Estimates, from a fitted model

For each compound: ML-estimated formation enthalpy [eV per atom]; ML-estimated linear thermal expansion coefficient [10⁻⁶/K]; ML-estimated fusion temperature [K]; ML-estimated volume per atom [Å³]; ML-estimated characteristic Debye temperature [K]
As4 Pt1 = -0.40 8.9 1200 19.44 329
Pd0.94Ni0.06H1.5 = -0.05 16.8 820 8.05 311
I3 Na1 Tl2 = -0.9 35.0 640 37.8 109
Gd1 N1 O1 = -2.4 11.9 1900 13.31 389
Au1 Pt1 = 0.03 10.6 1600 15.83 209
CdHBrO = -1.2 18.3 880 16.22 217
CaAlSiS4F = -1.9 11.9 1300 19.35 390
MgBi [P63/mmc] = -0.27 19.4 740 28.8 156
LiSrN = -0.60 14.8 1300 17.35 372
tetragonal gallium(I) bromide (GaBr) [P4₂/ncm] = -0.70 28.2 490 28.3 165
Gd3 In1 = -0.43 13.0 1600 29.3 184
Cu2NiO3 = -0.9 11.4 1500 9.77 408
Bi6 O16 Ta3 = -2.0 7.7 1500 14.32 296
Hf5Si3 = -0.8 8.8 2800 18.22 354
Fe3 Tl2 = 0.19 18.4 1200 16.91 218
Br2 N1 Rb1 = -0.9 40.1 460 31.8 122
Hg1 Rb6 S4 = -1.1 27.9 1000 33.9 153
cubic terbium(III) selenide (Tb₂Se₃) [Ia3̄] = -2.1 10.6 1900 26.9 223
Cd₀.₅Sn₀.₅Te = -0.35 18.9 960 30.4 167
Al4 Cd1 O7 = -3.1 3.9 2100 12.11 550
InSnH₉C₄ = 0.00 26.1 410 11.83 221
Fe1 Hf1 = -0.29 7.1 2100 15.66 365
Li4I2O = -1.6 34.8 940 19.01 262
I1 K2 N3 = -0.56 39.7 690 24.1 203
Al5 As2 = -0.22 12.4 1000 19.68 384
Hf1 Li2 = 0.05 20.2 940 19.72 246
Al1 Ba1 H5 = -0.39 14.6 900 12.15 375
Co3 F8 = -2.1 21.0 950 12.17 360
Ag2 C3 N2 O3 = -0.37 23.3 560 13.64 213
F10 Hg3 Rb4 = -2.2 18.9 860 18.90 200
calcium monocarbide (CaC) = -0.22 14.6 1600 19.59 395
B2 Li1 = -0.23 13.6 1700 9.19 948